Machine-learning estimates, not calculations

At the ML-estimated HSE06 level, the Cd-S pair (Cd_Zn–S_O) in ZnO shows a complex binding energy for (Cd_Zn–S_O)⁺¹ formed from Cd_Zn⁺¹ + S_O⁰ (> 0 is attractive) of 0.19 eV.
According to ML-estimated r2SCAN, Te-vacancy-assisted migration of Te-site F in CdTe (q=+1) has a migration barrier of 1.87 eV.